Rough figures, taken from calculations and perturbed at random

{"compound": "zinc-blende GaP", "space_group": "F-43m", "system": "O on P's site next to a vacancy of P", "method": "approximate HSE", "remark": "the host may rearrange around O_P–v_P(+2); O_P–v_P can rearrange into a lower defect; v_P can rearrange into a lower defect", "binding energy (EF at the VBM, energy cost of separating the pair) [eV]": -0.1}
{"compound": "zircon-type O4SiZr", "system": "lanthanum dopant on a zirconium site complexed with a missing oxygen atom", "method": "approximate HSE", "charge-state transition level (+/2+) referenced to the VBM [eV]": 0.61}